Rough figures, taken from calculations and perturbed at random.

With the approximate r²SCAN functional, the metastable transition level above valence band (-1/-2) for a sodium–hydrogen defect pair (Na_Ca–H_i) in CaF2 (Fm-3m) works out to 4.5 eV.
This section concerns an a-Sc0.9La0.1O0.91N0.39/GaN gate stack (remark: a learned potential made the glass; this method failed a lab check: barrier for electrons), whose electron barrier in approximate r2SCAN with hybrid band edges is about 1.0 eV.
The value we adopt for the approximate r2SCAN+rVV10 unrelaxed work of separation of the TaSe2/α-In2Se3 monolayer (tetrahedral In down) contact is about 0.03 J/m².
At the approximate r²SCAN level, the lowest energy found relative to the nearest pair (charge +1, 4.14 Å apart) for Mg on Al's site next to a vacancy of O in rhombohedral LaAlO3 (R-3c) is 0.3 eV.
Result for diffusion of gold-site niobium via gold vacancies in fcc Au, approximate r²SCAN level, vacancy formation energy: about 1.03 eV.
This section concerns diffusion of nitrogen-site phosphorus via nitrogen vacancies in wurtzite AlN (singly positive), whose top of the highest hop in which the guest moves in approximate HSE06 is about 3.4 eV.
Within approximate HSE06, the segregation energy (from the interior of Ge) for the GaAs/Ge(001) heterojunction with Al replacing an interfacial Ge atom (1.55 x 10^14 cm^-2) comes to -0.7 eV.
The entry for a silicon–silicon defect pair (Si_B–Si_B) in hexagonal BN records the approximate r²SCAN binding energy (positive if they attract) (Si_B(+1) + Si_B(+1) → Si_B–Si_B(+2)) as about -0.9 eV.
Checked the approximate r2SCAN+rVV10 with HSE06 band edges hole barrier for NdTe(100) on top of cubic CdSe(110) (remark: this method failed a lab check: a barrier's change between two metals on one substrate; 4f levels left out) and got 2.00 eV.
